# Learned estimates of DFT results for real and hypothetical materials (not first-principles results)

We ran ML-r2SCAN on the Sc3Cd–HfSiO4 interface (remark: a learned potential made the glass; this method failed a lab check) and found that its effective work function is 3.71 eV.
When the Rh3Ni–Al2O3 interface is calculated with ML-r2SCAN (remark: a learned potential made the glass; this method failed a lab check), the effective work function is 4.79 eV.
We ran ML-r2SCAN on the ReY–ZrO2 interface, with 7 O/nm² at the interface (remark: a learned potential made the glass; this method failed a lab check) and found that its effective work function is 3.49 eV.
We ran ML-r2SCAN on CdMn on amorphous SiO2 (remark: a learned potential made the glass; this method failed a lab check) and found that its effective work function is 3.86 eV.